# Predictions of a model fitted to DFT for materials that may not exist (not simulated directly)

When Ac2 F3 La1 Te3 in P63/mmc is calculated with ML-r2SCAN, the effective mass of holes is 0.81 m0.

When Be1 Mg1 Se2 in P-4m2 is calculated with ML-r2SCAN, the effective mass of holes is 0.84 m0.

We ran ML-r2SCAN+rVV10 on La1 P2 S6 Tl1 in P21/c and found that its effective mass of holes is 1.94 m0.

We ran ML-r2SCAN on Cs1 Sn1 in P-43n and found that its effective mass of holes is 2.25 m0.

We ran ML-r2SCAN+rVV10 on Br3 Cs1 Li1 Na1 in Cmcm and found that its effective mass of holes is 2.93 m0.

When Sm7Sb10PO28 in P-3m1 is calculated with ML-r2SCAN, the effective mass of holes is 4.5 m0.

When Hf1 Li2 Mo1 O6 in R3 is calculated with ML-r2SCAN, the effective mass of holes is 3.00 m0.

When Ca3 Cr5 F24 Na3 O2 in P-31c is calculated with ML-r2SCAN+U, the effective mass of holes is 28.3 m0.